Surrogate-model predictions

{"formula": "4H-SiC", "case": "complex of O in place of one Si atom and a Be interstitial", "xc": "ML-HSE06", "binding energy associated with O_Si(0) + Be_i(+2) → O_Si–Be_i(+2) [eV]": 2.24}
{"formula": "HfZrO4", "sg": "Pc", "case": "1NN complex of La on the Zr sublattice with substitutional Te on the O site, an ordered alloy", "xc": "ML-HSE06", "remark": "shallow levels aren't counted", "transition level below conduction band (+1/-1) [eV]": 3.35}
{"formula": "rhombohedral LaAlO3", "case": "Ca_Al-W_La pair", "xc": "estimated HSE06", "equilibrium binding energy at the conduction band's bottom [eV]": 0.14}
{"formula": "zinc-blende InP", "sg": "F-43m", "case": "As_In-Mg_In pair", "xc": "estimated HSE06", "pair binding energy (As_In(+2) + Mg_In(-1) → As_In–Mg_In(+1)) [eV]": 0.6}